CaMgZn4Al4Ge4 in P-3m1 was studied in ML-r²SCAN, where its electrical resistivity at 300 K equals 17.6 μΩ cm.
Within ML-r2SCAN+rVV10 with HSE06 band edges, P63/mmc BN(0001) on R-3m Ba2PCl(0001) is found to have a valence band discontinuity ΔE<sub>v</sub> (positive if higher in BN) of -2.59 eV.
CuAsS3 in R-3 (at 300 K) was studied in ML-r2SCAN+rVV10, where its lattice thermal conductivity κ<sub>l</sub> in the absence of isotopic disorder equals 5.9 W/m·K.
Within ML-r²SCAN, AlSb(001) covered by Pt<sub>2</sub>Te<sub>3</sub> is found to have a specific interfacial energy of 0.15 J/m².
Within ML-r²SCAN, the (110) surface plane of inverse spinel nickel thioindate in Imma is found to have a surface energy σ of 0.59 J/m².
amorphous Ta58Si24Ge18 oxide was studied in ML-r2SCAN+rVV10 (remark: a learned potential made the glass), where its density equals 5.64 g/cm3.
Ti<sub>0.41</sub>Ta<sub>0.24</sub>Si<sub>0.21</sub>Te<sub>0.14</sub>O<sub>2.12</sub> glass was studied in ML-r2SCAN with HSE06's shift (remark: a learned potential made the glass; this method failed a lab check), where its estimated Tauc band gap equals 4.14 eV.
Within ML-r²SCAN, amorphous Nb13Ge19Ga68 (remark: a learned potential made the glass) is found to have a total dielectric constant (electronic + ionic) of 19.8.
Within ML-r2SCAN+rVV10, a TaC(100) contact to PdSe<sub>2</sub> monolayer is found to have an unrelaxed work of separation W<sub>sep</sub> of 1.49 J/m².
Within ML-r2SCAN with HSE06 band edges, Al<sub>Si</sub> in Ga<sub>2</sub>BeSiAs<sub>4</sub> in I-42m (remark: further charges may be stable) is found to have a (0/-) level relative to the valence band maximum of 0.02 eV.
V<sub>Hf</sub><sup>0</sup> in AgHf<sub>4</sub>C<sub>3</sub> in P6<sub>3</sub>/mmc (Hf-rich) was studied in ML-r²SCAN, where its energy of formation equals 4.31 eV.
La<sub>2</sub>O<sub>3</sub>(0001) [P-3m1] deposited on MgGeP<sub>2</sub>(001) [I-42d] was studied in ML-r2SCAN+rVV10 (remark: this method failed a lab check), where its work of separation equals 1.05 J/m².
Zn<sub>3</sub>LuCaF<sub>11</sub> in C2/m was studied in ML-HSE, where its estimated VBM–CBM gap equals 7.01 eV.
Within ML-HSE, CaAs<sub>2</sub>P<sub>6</sub>Pt<sub>5</sub> in P-1 is found to have an estimated VBM–CBM gap of 0.67 eV.
Within ML-r2SCAN+rVV10, In<sub>7</sub>Pt<sub>4</sub>La<sub>3</sub> in C2/m is found to have a G-modulus of 31.0 GPa.
Within ML-r2SCAN+rVV10, amorphous Zn36In32W17Sn15 oxide (remark: a learned potential made the glass) is found to have an energy of formation from the elements of -1.83 eV/atom.